Estimates for ideal, clean interfaces

We ran estimated r2SCAN+rVV10 on BaNiO₃(101̄0) (P6₃/mmc) deposited on MgCN₂(112̄0) (R3̄m) and found that its work of separation is 0.5 J/m².
When La₂O₂Te(101) (I4/mmm) deposited on YPO₄(100) (I4₁/amd) is calculated with estimated r2SCAN+rVV10, the work of separation is 0.63 J/m².
We ran estimated r2SCAN+rVV10 on ScTe(101̄3) (P6₃/mmc) deposited on CoGa(110) (Pm3̄m) and found that its work of separation is 2.19 J/m².
We ran estimated r2SCAN+rVV10 on La(001) on NaTaO3(001) (orthorhombic perovskite structure) (remark: this method failed a lab check: a work of adhesion's change between two substrates) and found that its work of separation is 1.4 J/m².
We ran estimated r2SCAN+rVV10 on La₂O₂Te(102) (I4/mmm) deposited on K₂MgH₄(001) (I4/mmm) and found that its work of separation is 0.4 J/m².
We ran estimated r2SCAN+rVV10 on Co(101̄0) (P6₃/mmc) deposited on Hf₅Al₃N(101̄0) (P6₃/mcm) and found that its work of separation is 3.94 J/m².
When NbSi₂(101̄0) (P6₂22) deposited on Mo₃Ge(100) (Pm3̄n) is calculated with estimated r2SCAN+rVV10, the work of separation is 4.75 J/m².
We ran estimated r2SCAN+rVV10 on Sn(100) (I4₁/amd) deposited on ErNiSb(110) (F4̄3m) (remark: this method failed a lab check: work of separation) and found that its work of separation is 1.56 J/m².
We ran estimated r2SCAN+rVV10 on SrNbO₃(010) (Pnma) deposited on Bi₂MoO₆(100) (Pca2₁) (remark: this method failed a lab check: work of separation) and found that its work of separation is 1.73 J/m².
When MgSb₂O₆(100) (P4₂/mnm) deposited on SrHBr(001) (P4/nmm) is calculated with estimated r2SCAN+rVV10, the work of separation is 0.34 J/m².
We ran estimated r2SCAN+rVV10 on a Ca(111) coating on ZrN(110) (remark: this method has passed no lab check, and failed one on pairs that react) and found that its work of separation is 2.45 J/m².
We ran estimated r2SCAN+rVV10 on ErAs(100) (Fm3̄m) deposited on CaHBr(001) (P4/nmm) (remark: this method failed a lab check: work of separation) and found that its work of separation is 0.31 J/m².
We ran estimated r2SCAN+rVV10 on TaNi₃(010) (Pmmn) deposited on Cu(111) (Fm3̄m) and found that its work of separation is 3.84 J/m².
When a Be(0001) coating on OsO₂(101) is calculated with estimated r2SCAN+rVV10 (remark: this method has passed no lab check, and failed one on pairs that react), the work of separation is 3.82 J/m².
When GaN(112̄0) (P6₃mc) deposited on Y₃TaO₇(010) (C222₁) is calculated with estimated r2SCAN+rVV10, the work of separation is 1.37 J/m².
We ran estimated r2SCAN+rVV10 on K₂PtCl₄(111) (P4/mmm) deposited on RbHoSe₂(101̄1) (R3̄m) and found that its work of separation is 0.57 J/m².
We ran estimated r2SCAN+rVV10 on PtIn₂(110) (Fm3̄m) deposited on NiAs(101̄0) (P6₃/mmc) and found that its work of separation is 1.61 J/m².
When In(001) (I4/mmm) deposited on SrSb₂O₆(101̄2) (P3̄1m) is calculated with estimated r2SCAN+rVV10 (remark: this method failed a lab check: work of separation), the work of separation is 1.25 J/m².
When Co(101̄0) (P6₃/mmc) deposited on Rb₂HgO₂(001) (I4/mmm) is calculated with estimated r2SCAN+rVV10 (remark: this method failed a lab check: work of separation), the work of separation is 0.85 J/m².
When Ba₃P₄(010) (Fdd2) deposited on Sr₂NBr(101̄4) (R3̄m) is calculated with estimated r2SCAN+rVV10, the work of separation is 0.48 J/m².
We ran estimated r2SCAN+rVV10 on BaAg₅(0001) (P6/mmm) deposited on Co₂FeAl(110) (Fm3̄m) and found that its work of separation is 2.46 J/m².
We ran estimated r2SCAN+rVV10 on Pd₂B(110) (Pnnm) deposited on HfRu(110) (Pm3̄m) and found that its work of separation is 3.57 J/m².
When R-3m RbNdSe2(10-14) on F-43m YPtSb(110) is calculated with estimated r2SCAN+rVV10, the work of separation is 0.75 J/m².
When LaZn₅(101̄0) (P6/mmm) deposited on BaMg₂P₂(101̄1) (P3̄m1) is calculated with estimated r2SCAN+rVV10 (remark: this method failed a lab check: work of separation), the work of separation is 1.21 J/m².
We ran estimated r2SCAN+rVV10 on Pd₁₆S₇(110) (I4̄3m) deposited on AgI(110) (F4̄3m) (remark: this method failed a lab check: work of separation) and found that its work of separation is 1.13 J/m².
When a Tl(0001) coating on C49-structured TiSi₂(010) is calculated with estimated r2SCAN+rVV10 (remark: this method has passed no lab check, and failed one on pairs that react), the work of separation is 1.32 J/m².
When Pm-3m YPt3(100) on R-3m KErTe2(10-14) is calculated with estimated r2SCAN+rVV10 (remark: this method failed a lab check: work of separation), the work of separation is 1.71 J/m².
When a TiN(001) coating on MoSi-terminated Mo₃Si(001) is calculated with estimated r2SCAN+rVV10 (remark: this method has passed no lab check, and failed one on pairs that react), the work of separation is 2.25 J/m².
We ran estimated r2SCAN+rVV10 on PtGe(011) (Pnma) deposited on NiCl₂(0001) (R3̄m) (remark: this method failed a lab check: work of separation) and found that its work of separation is 0.3 J/m².
When NbSe₃(001) (P2₁/m) deposited on InGaP₂(112) (P4̄m2) [zincblende (110)] is calculated with estimated r2SCAN+rVV10 (remark: this method failed a lab check: work of separation), the work of separation is 0.52 J/m².
We ran estimated r2SCAN+rVV10 on Fm-3m Rb2TeCl6(111) on P42/nmc ZrO2(101) and found that its work of separation is 0.45 J/m².
We ran estimated r2SCAN+rVV10 on MoSi₂(110) (I4/mmm) deposited on K₂O(111) (Fm3̄m) (remark: this method failed a lab check: work of separation) and found that its work of separation is 0.69 J/m².